# Surrogate-model predictions (not calculations)

W2Mn21B6 (tungsten manganese boride) (space group I4mm)
functional: ML-r2SCAN meta-GGA
plasma frequency ω_p: 1.25 eV

PtRuPdIr intermetallic (space group Pmmm)
functional: ML-r2SCAN meta-GGA
plasma frequency ω_p: 6.68 eV

Ti2Ag9Ga (space group P4/mmm)
functional: ML-r2SCAN meta-GGA
plasma frequency ω_p: 3.45 eV

Rh5RuB4 (space group C2/m)
functional: ML-r2SCAN meta-GGA
plasma frequency ω_p: 4.88 eV

Ba4PtIn intermetallic (space group Cm)
functional: ML-r2SCAN meta-GGA
plasma frequency ω_p: 1.61 eV

Ni13Zr9Ge9B6 (space group Pm)
functional: ML-r2SCAN meta-GGA
plasma frequency ω_p: 1.95 eV

Ta5W4Mn (space group P4/mmm)
functional: ML-r2SCAN meta-GGA
plasma frequency ω_p: 6.20 eV

TbPtGa intermetallic (space group Pnma)
functional: ML-r2SCAN meta-GGA
plasma frequency ω_p: 4.00 eV

V5PtTi4 intermetallic (space group P4/mmm)
functional: ML-r2SCAN meta-GGA
plasma frequency ω_p: 3.21 eV

SrMn3ZnSnB3 (space group Cmc21)
functional: ML-r2SCAN meta-GGA
plasma frequency ω_p: 1.95 eV

Ca3LaNi2 intermetallic (space group C2/m)
functional: ML-r²SCAN+rVV10
plasma frequency ω_p: 2.12 eV

Sc2SnGe (scandium tin germanide) (space group P6_3/mmc)
functional: ML-r2SCAN meta-GGA
plasma frequency ω_p: 4.06 eV

BaAg11Zn intermetallic (space group C2/m)
functional: ML-r2SCAN meta-GGA
plasma frequency ω_p: 5.05 eV

GaSrSeO6 (space group P-31c)
functional: ML-r2SCAN meta-GGA
plasma frequency ω_p: 0.74 eV

VNb3 intermetallic (space group Fm-3m)
functional: ML-r2SCAN meta-GGA
plasma frequency ω_p: 6.46 eV

CeTiCoSi2 (cerium titanium cobalt silicide) (space group I-4m2)
functional: ML-r2SCAN meta-GGA
plasma frequency ω_p: 1.78 eV

MgZrZn4 intermetallic (space group P6/mmm)
functional: ML-r2SCAN meta-GGA
plasma frequency ω_p: 4.91 eV

CaTeS2 (space group P4/mmm)
functional: ML-r²SCAN+rVV10
plasma frequency ω_p: 7.07 eV

Dy3Zn6Pd2Rh (space group P-62m)
functional: ML-r2SCAN meta-GGA
plasma frequency ω_p: 3.88 eV

Al3PdIr2Sr2Hf (space group Amm2)
functional: ML-r2SCAN meta-GGA
plasma frequency ω_p: 3.45 eV

Y2GaGe2 (yttrium gallium germanide) (space group P3)
functional: ML-r2SCAN meta-GGA
plasma frequency ω_p: 2.74 eV

Ti8V2Dy (space group C2/m)
functional: ML-r2SCAN meta-GGA
plasma frequency ω_p: 1.77 eV

SrCuAs2 (strontium copper arsenide) (space group Cmcm)
functional: ML-r2SCAN meta-GGA
plasma frequency ω_p: 5.51 eV

ZrGe4 (zirconium germanide) (space group Imma)
functional: ML-r2SCAN meta-GGA
plasma frequency ω_p: 4.07 eV

ZrFePd14 (space group Cm)
functional: ML-r2SCAN meta-GGA
plasma frequency ω_p: 3.60 eV

Sc3Au2Sn3 intermetallic (space group P-62m)
functional: ML-r2SCAN meta-GGA
plasma frequency ω_p: 3.92 eV

V6PtGe2 (vanadium platinum germanide) (space group Fd-3m)
functional: ML-r2SCAN meta-GGA
plasma frequency ω_p: 1.93 eV

ThAs2 (thorium arsenide) (space group P4/nmm)
functional: ML-r2SCAN meta-GGA
plasma frequency ω_p: 4.94 eV

Y3AuIn2 intermetallic (space group P4/mmm)
functional: ML-r2SCAN meta-GGA
plasma frequency ω_p: 3.61 eV

In9ReSn3Rh2 (space group Immm)
functional: ML-r2SCAN meta-GGA
plasma frequency ω_p: 3.02 eV

La3Tl2 intermetallic (space group P4/mbm)
functional: ML-r2SCAN meta-GGA
plasma frequency ω_p: 2.07 eV

Y12Pd3In2 intermetallic (space group I4/mmm)
functional: ML-r2SCAN meta-GGA
plasma frequency ω_p: 1.51 eV